# Values estimated by a neural network for materials that may not exist

- orthorhombic LiHf₂N₃ (space group Immm, No. 71): ML-r²SCAN, quasi-harmonic to first order αV/3 at room temperature (r2SCAN) 9 10⁻⁶/K
- trigonal YTiSbO₆ (space group P312, No. 149): ML-r²SCAN, quasi-harmonic to first order αV/3 at room temperature (r2SCAN) 5 10⁻⁶/K
- tetragonal Fe₅CoGa₂ (space group P4/mmm, No. 123): ML-DFT-r2SCAN orientation-averaged linear expansion coefficient α(300 K) 12 10⁻⁶/K
- monoclinic ScTl₉In₃Te₂Se₉ (space group Cm, No. 8): ML-DFT-r2SCAN orientation-averaged linear expansion coefficient α(300 K) 19 10⁻⁶/K
- Mn3Zn10 (space group P63/mmc): ML-DFT-r2SCAN orientation-averaged linear expansion coefficient α(300 K) 20 10⁻⁶/K
- rhombohedral ZnLu₂S₄ (space group R32, No. 155): ML-r²SCAN, quasi-harmonic to first order αV/3 at room temperature (r2SCAN) 7 10⁻⁶/K
- trigonal ZrTi₃Ni₃MoP₇ (space group P3m1, No. 156): ML-DFT-r2SCAN orientation-averaged linear expansion coefficient α(300 K) 9 10⁻⁶/K
- tetragonal Bi₂TeS₂ (space group I4₁md, No. 109): ML-r²SCAN, quasi-harmonic to first order αV/3 at room temperature (r2SCAN) 15 10⁻⁶/K
- trigonal HfZr₃Re₆Ge₂ (space group P3m1, No. 156): ML-r²SCAN, quasi-harmonic to first order αV/3 at room temperature (r2SCAN) 6 10⁻⁶/K
- tetragonal Sr₂BiCoO₆ (space group I4/m, No. 87): ML-r²SCAN, quasi-harmonic to first order αV/3 at room temperature (r2SCAN) 12 10⁻⁶/K
- tetragonal AgAlTe₂ (space group I4̄2d, No. 122): ML-r²SCAN+rVV10 orientation-averaged linear expansion coefficient α(300 K) 7 10⁻⁶/K
- tetragonal Ti₈Sb (space group I4/mmm, No. 139): ML-r²SCAN, quasi-harmonic to first order αV/3 at room temperature (r2SCAN) 9 10⁻⁶/K
- tetragonal NaAlSe₂ (space group I4̄2d, No. 122): ML-r²SCAN+rVV10 orientation-averaged linear expansion coefficient α(300 K) 13 10⁻⁶/K
- Co3Ir (space group P63/mmc): ML-DFT-r2SCAN orientation-averaged linear expansion coefficient α(300 K) 11 10⁻⁶/K
- tetragonal SrScZn₂ (space group P4/mmm, No. 123): ML-r²SCAN, quasi-harmonic to first order αV/3 at room temperature (r2SCAN) 17 10⁻⁶/K
- CaPd2Ge (space group Pnma): ML-r²SCAN, quasi-harmonic to first order αV/3 at room temperature (r2SCAN) 15 10⁻⁶/K